Surrogate-model predictions

Formula  Theory  Remark  Result
Pna21 CdP2(100) on Pnma CaTiO3(010)  ML-predicted r²SCAN+rVV10  -  separation work 0.8 J/m2
hexagonal ZrB2 (10-11)/tetragonal Ca4As2O (001)  ML-predicted r²SCAN+rVV10  this method failed a lab check: work of separation  separation work 1.8 J/m2
P4/mbm Hf3Ge2(110) on Cmm2 V2MoO8(010)  ML-predicted r²SCAN+rVV10  this method failed a lab check: work of separation  separation work 3.4 J/m2
P63/mmc Sr(10-11) on P-3m1 Nd2O3(0001)  ML-predicted r²SCAN+rVV10  this method failed a lab check: work of separation  separation work 0.8 J/m2
tetragonal NbTe4 (111)/trigonal Mg3Sb2 (0001)  ML-predicted r²SCAN+rVV10  this method failed a lab check: work of separation  separation work 0.8 J/m2
tetragonal TiAlN2 (001) [rock salt (100)]/cubic ZrIr3 (100)  ML-predicted r²SCAN+rVV10  -  separation work 3.9 J/m2
I4/mmm NbGa3(001) on Fm-3m LaSe(100)  ML-predicted r²SCAN+rVV10  -  separation work 1.6 J/m2
cubic BaNbO3 (100)/cubic Pt (111)  ML-predicted r²SCAN+rVV10  -  separation work 3.5 J/m2
cubic SrZrO3 (110)/cubic SrF2 (110)  ML-predicted r²SCAN+rVV10  -  separation work 1 J/m2
cubic Nb (111)/orthorhombic ZrGe (001)  ML-predicted r²SCAN+rVV10  -  separation work 3.3 J/m2
TiSi2 (010) (Cmcm)/tetragonal TaRu (101)  ML-predicted r²SCAN+rVV10  -  separation work 4.2 J/m2
hexagonal CdSe (0001)A/cubic ZnTe (111)B  ML-predicted r²SCAN+rVV10  -  separation work 1.3 J/m2
hexagonal YB2 (11-20)/cubic LaPt2 (110)  ML-predicted r²SCAN+rVV10  -  separation work 3 J/m2
Zn (0001)–HfC (001) interface  ML-predicted r²SCAN+rVV10  this method has passed no lab check, and failed one on pairs that react  ideal work of separation (W_sep) 1.8 J/m2
tetragonal V5Si3 (101)/rhombohedral AlF3 (01-12)  ML-predicted r²SCAN+rVV10  this method failed a lab check: work of separation  separation work 1 J/m2
tetragonal MnO2 (100)/monoclinic La2SiO5 (010)  ML-predicted r²SCAN+rVV10  -  separation work 1.2 J/m2
cubic SrSe (100)/tetragonal AuI (001)  ML-predicted r²SCAN+rVV10  -  separation work 0.3 J/m2
Ce(001) on PtSi(011) (MnP structure)  ML-predicted r²SCAN+rVV10  this method has passed no lab check, and failed one on pairs that react  ideal work of separation (W_sep) 3.3 J/m2
cubic Au (111)/cubic Bi2Ir2O7 (111)  ML-predicted r²SCAN+rVV10  -  separation work 1.4 J/m2
cubic LiZnP (110)/cubic GeTe (110)  ML-predicted r²SCAN+rVV10  -  separation work 0.8 J/m2
orthorhombic Ru2Si (010)/orthorhombic V2C (110)  ML-predicted r²SCAN+rVV10  -  separation work 5.1 J/m2
Pm-3m YPd3(111) on Fm-3m Pt(110)  ML-predicted r²SCAN+rVV10  -  separation work 3.7 J/m2
trigonal PtSe2 (0001)/orthorhombic RuSb2 (110)  ML-predicted r²SCAN+rVV10  this method failed a lab check: work of separation  separation work 0.4 J/m2
Sb (0001)–MoSi2 (001) interface  ML-predicted r²SCAN+rVV10  this method has passed no lab check, and failed one on pairs that react  ideal work of separation (W_sep) 1 J/m2